amorphous Sb50Mg34Ta16 oxide | ML-HSE06 (remark: a learned potential made the glass) | predicted bandgap energy with band tails included 4.10 eV
Te-Sb-As glass (25 at.% Sb and 8 at.% As, balance Te) | ML-HSE06 (remark: a learned potential made the glass) | predicted band gap Eg excluding band-tail states 1.14 eV
silicon magnesium scandium oxide glass (Si₀.₃₉Mg₀.₃₈Sc₀.₂₃O₁.₅₀₅) | ML-r²SCAN (remark: a learned potential made the glass) | predicted bandgap energy with band tails included 4.30 eV
amorphous As17Ge11S67Se5 | ML-r2SCAN+D3 (remark: a learned potential made the glass) | predicted band gap Eg excluding band-tail states 2.23 eV
amorphous Al50Ta27Si23 oxide | ML-HSE06 (remark: a learned potential made the glass) | predicted bandgap energy with band tails included 4.99 eV
Te-Sb-As-S glass (27 at.% Sb, 22 at.% As and 7 at.% S, balance Te) | ML-r2SCAN+D3 (remark: a learned potential made the glass) | predicted band gap Eg excluding band-tail states 1.04 eV
aluminum magnesium lanthanum oxide glass (Al₀.₄₃Mg₀.₃₃La₀.₂₄O₁.₃₃₅) | ML-r²SCAN (remark: a learned potential made the glass) | predicted bandgap energy with band tails included 3.90 eV
aluminum magnesium silicon oxide glass (Al₀.₄₆Mg₀.₃Si₀.₂₄O₁.₄₇) | ML-HSE06 (remark: a learned potential made the glass) | predicted bandgap energy with band tails included 5.18 eV
silicon lanthanum tantalum oxide glass (Si₀.₇₁La₀.₁₇Ta₀.₁₂O₁.₉₇₅) | ML-r²SCAN (remark: a learned potential made the glass) | predicted bandgap energy with band tails included 4.23 eV
Se-Ge-Si glass (35 at.% Ge and 4 at.% Si, balance Se) | ML-HSE06 (remark: a learned potential made the glass) | predicted band gap Eg excluding band-tail states 2.13 eV
amorphous Si83Y17 oxide | ML-r²SCAN (remark: a learned potential made the glass) | predicted bandgap energy with band tails included 4.86 eV
amorphous Ge29Te48Se23 | ML-r2SCAN+D3 (remark: a learned potential made the glass) | predicted band gap Eg excluding band-tail states 1.08 eV
SiYON glass (26.8 at.% Si, 12.6 at.% Y, 36.3 at.% O and 24.2 at.% N) | ML-r²SCAN (remark: a learned potential made the glass) | predicted bandgap energy with band tails included 3.52 eV
SiAlON glass (27.7 at.% Si, 9.2 at.% Al, 50.4 at.% O and 12.6 at.% N) | ML-HSE06 (remark: a learned potential made the glass) | predicted bandgap energy with band tails included 4.97 eV
Te-Ge-Ga glass (20 at.% Ge and 4 at.% Ga, balance Te) | ML-HSE06 (remark: a learned potential made the glass) | predicted band gap Eg excluding band-tail states 1.25 eV
a-Si$_{29.9}$Ta$_3$O$_{67.2}$ | ML-HSE06 (remark: a learned potential made the glass) | predicted bandgap energy with band tails included 5.93 eV
silicon strontium oxide glass (Si₀.₈₂Sr₀.₁₈O₁.₈₂) | ML-HSE06 (remark: a learned potential made the glass) | predicted bandgap energy with band tails included 5.44 eV
S-Si glass (32 at.% Si, balance S) | ML-HSE06 (remark: a learned potential made the glass) | predicted band gap Eg excluding band-tail states 3.86 eV
SiAlYON glass (23.9 at.% Si, 11.6 at.% Al, 4.4 at.% Y, 36.7 at.% O and 23.4 at.% N) | ML-r²SCAN (remark: a learned potential made the glass) | predicted bandgap energy with band tails included 3.48 eV
amorphous silicon magnesium tantalum oxide (Mg/(Si+Mg+Ta) = 0.08, Ta/(Si+Mg+Ta) = 0.07) | ML-HSE06 (remark: a learned potential made the glass) | predicted bandgap energy with band tails included 5.31 eV
YSiScON glass (21.1 at.% Y, 14.7 at.% Si, 4 at.% Sc, 46.3 at.% O and 13.8 at.% N) | ML-r²SCAN (remark: a learned potential made the glass) | predicted bandgap energy with band tails included 3.47 eV
silicon yttrium aluminum oxide glass (Si₀.₅₄Y₀.₃₈Al₀.₀₈O₁.₇₇) | ML-r²SCAN (remark: a learned potential made the glass) | predicted bandgap energy with band tails included 4.68 eV
Se-Ge-Ga-Sb glass (15 at.% Ge, 12 at.% Ga and 6 at.% Sb, balance Se) | ML-HSE06 (remark: a learned potential made the glass) | predicted band gap Eg excluding band-tail states 2.16 eV
scandium germanium magnesium oxide glass (Sc₀.₅Ge₀.₃Mg₀.₂O₁.₅₅) | ML-HSE06 (remark: a learned potential made the glass) | predicted bandgap energy with band tails included 4.94 eV
amorphous Si67Al33 oxynitride with 37% N | ML-r²SCAN (remark: a learned potential made the glass) | predicted bandgap energy with band tails included 3.64 eV
Se-Si-As glass (32 at.% Si and 24 at.% As, balance Se) | ML-r2SCAN+D3 (remark: a learned potential made the glass) | predicted band gap Eg excluding band-tail states 1.97 eV
As-S glass (36 at.% S, balance As) | ML-HSE06 (remark: a learned potential made the glass) | predicted band gap Eg excluding band-tail states 2.11 eV
lanthanum tantalum silicon oxide glass (La₀.₄₈Ta₀.₂₈Si₀.₂₄O₁.₉) | ML-HSE06 (remark: a learned potential made the glass) | predicted bandgap energy with band tails included 5.27 eV
silicon tantalum aluminum titanium oxide glass (Si₀.₄₆Ta₀.₄Al₀.₀₉Ti₀.₀₅O₂.₁₅₅) | ML-HSE06 (remark: a learned potential made the glass) | predicted bandgap energy with band tails included 4.81 eV
Se-Si glass (14 at.% Si, balance Se) | ML-HSE06 (remark: a learned potential made the glass) | predicted band gap Eg excluding band-tail states 2.42 eV
Se-S-Si-Ge glass (24 at.% S, 20 at.% Si and 17 at.% Ge, balance Se) | ML-r2SCAN+D3 (remark: a learned potential made the glass) | predicted band gap Eg excluding band-tail states 2.16 eV
Te-Si-As glass (34 at.% Si and 24 at.% As, balance Te) | ML-r2SCAN+D3 (remark: a learned potential made the glass) | predicted band gap Eg excluding band-tail states 1.32 eV